Estimates, from a fitted model

# ML-estimated energy gap [eV]; ML-estimated static dielectric constant; ML-estimated bulk modulus [GPa]
Cs₂NaVF₆, 3.32, 6.9, 37.7
ZnCu₂Si₀.₉Ge₀.₁S₄, 2.87, 8.6, 93
CaMn₂Si₂O₇, 4.95, 9.9, 104
SnTe₀.₈₅S₀.₁₅, 0.29, 129, 38.1
CsTiCuSe₃, 0.56, 40.5, 33.3
Eu₃Al₂P₄, 0.86, 14.8, 59
Sn2SbSe0.39S1.61I3, 1.56, 34.8, 20.4
La₀.₂₅Bi₀.₇₅S, 0.50, 40.5, 54
SiS1.88O0.12, 3.90, 5.6, 18.7
GaSb₂, 0.42, 25.7, 48.1
Zr₀.₈₅Hf₀.₁₅Se₂, 1.03, 40.5, 36.3
Fe₃Si₉S₂O₉ (P1̄), 2.04, 11.9, 90
Nb2Tl3SiSe11, 1.26, 16.7, 23.9
SrSnP₁.₇₉As₀.₂₁O₈, 4.87, 8.5, 64
Mg₅Au₃O₉I, 2.48, 9.8, 109
CsPb0.68Sn0.32I3, 1.40, 26.6, 13.7